# Neural-network predictions for real and hypothetical materials (not calculations)

- a-Hf0.5Zr0.32P0.1Nb0.08O2.09: ML-r2SCAN+rVV10 (remark: a learned potential made the glass) E 124 GPa
- amorphous Fe68Ni7W7Zr18 alloy: ML-DFT (r2SCAN) (remark: a learned potential made the glass; the modulus is about 15% above a fully relaxed glass's) E 125 GPa
- a-B18C65N17 (ρ = 1.872 g/cm³): ML-r2SCAN+rVV10 (remark: a learned potential made the glass) E 177 GPa
- amorphous B4Co10Fe77Ta9 alloy: ML-DFT (r2SCAN) (remark: a learned potential made the glass; the modulus is about 15% above a fully relaxed glass's) E 152 GPa
- a-SiLaOxNy (Si:La = 86:14, O:N = 53:47): ML-r2SCAN+rVV10 (remark: a learned potential made the glass) E 133 GPa
- amorphous B16Mo10Zr74 alloy: ML-DFT (r2SCAN) (remark: a learned potential made the glass; the modulus is about 15% above a fully relaxed glass's) E 84 GPa
- amorphous Zr82H18 at 1.898 g/cm³: ML-r2SCAN+rVV10 (remark: a learned potential made the glass) E 70 GPa
- a-Ta0.45Al0.29Hf0.26O2.08: ML-r2SCAN+rVV10 (remark: a learned potential made the glass) E 117 GPa
- a-Si0.6Sr0.32Ti0.08O1.68: ML-r2SCAN+rVV10 (remark: a learned potential made the glass) E 64 GPa
- amorphous Si70Ga24Ge6 oxide: ML-r2SCAN+rVV10 (remark: a learned potential made the glass) E 62 GPa
- a-Ti0.55Ta0.4Ge0.05O2.2: ML-r2SCAN+rVV10 (remark: a learned potential made the glass) E 102 GPa
- amorphous K41Ga25Sn20Si14 oxide: ML-r2SCAN+rVV10 (remark: a learned potential made the glass) E 48.9 GPa
- a-Ge42S32Sb26: ML-r2SCAN+rVV10 (remark: a learned potential made the glass) E 39.6 GPa
- a-Si0.79Ga0.21O1.895: ML-r2SCAN+rVV10 (remark: a learned potential made the glass) E 64 GPa
- a-Si0.5Ba0.29Al0.21O1.605: ML-r2SCAN+rVV10 (remark: a learned potential made the glass) E 59 GPa
- a-Ta0.58Y0.23Hf0.19O2.175: ML-r2SCAN+rVV10 (remark: a learned potential made the glass) E 107 GPa
- amorphous Hf61Ti32Nb7 oxide: ML-r2SCAN+rVV10 (remark: a learned potential made the glass) E 137 GPa
- a-WZrOxNy (W:Zr = 58:42, O:N = 79:21): ML-r2SCAN+rVV10 (remark: a learned potential made the glass) E 90 GPa
- amorphous Hf57Si28Zr15 oxide: ML-r2SCAN+rVV10 (remark: a learned potential made the glass) E 118 GPa
- a-Ge7S20Sb9Se64: ML-r2SCAN+rVV10 (remark: a learned potential made the glass) E 13.1 GPa
- amorphous W51Ni49 oxide: ML-r2SCAN+rVV10 (remark: a learned potential made the glass) E 51.8 GPa
- a-C–H (73 at.% C and 27 at.% H, ρ = 2.209 g/cm³): ML-r2SCAN+rVV10 (remark: a learned potential made the glass) E 248 GPa
- a-Mg29N71: ML-DFT (r2SCAN) (remark: a learned potential made the glass; the modulus is about 15% above a fully relaxed glass's) E 75 GPa
- amorphous Al46Lu33Si13Ge8 oxide: ML-r2SCAN+rVV10 (remark: a learned potential made the glass) E 115 GPa
- a-H23N32Ti45 (ρ = 2.559 g/cm³): ML-r2SCAN+rVV10 (remark: a learned potential made the glass) E 232 GPa
- a-S68Se14Si18: ML-r2SCAN+rVV10 (remark: a learned potential made the glass) E 10.6 GPa
- a-Hf0.85Mg0.15O1.85: ML-r2SCAN+rVV10 (remark: a learned potential made the glass) E 150 GPa
- a-As23Ge13Se64: ML-r2SCAN+rVV10 (remark: a learned potential made the glass) E 14.2 GPa
- amorphous B65N9Si16H10 at 2.615 g/cm³: ML-r2SCAN+rVV10 (remark: a learned potential made the glass) E 283 GPa
- amorphous Ge52As21Se27: ML-r2SCAN+rVV10 (remark: a learned potential made the glass) E 44.1 GPa
- a-Si0.56Y0.34La0.1O1.78: ML-r2SCAN+rVV10 (remark: a learned potential made the glass) E 85 GPa
- a-Zn0.36In0.35Mg0.19Ga0.1O1.225: ML-r2SCAN+rVV10 (remark: a learned potential made the glass) E 105 GPa